ML estimates for materials that may not exist (not first-principles results)

Q: What does ML-DFT-r2SCAN give for HfTi₂In (P4/mmm)?
A: The abs. cross section per particle volume (small sphere in water, 700–1350 nm) is 4.37 μm²/μm³.

Q: What does ML-DFT-r2SCAN give for ZnMg₂O₃ (C2/m) (evaluated at temperature T = 300 K)?
A: The 4ph percentage of the scattering rate of heat-carrying modes is 10.1.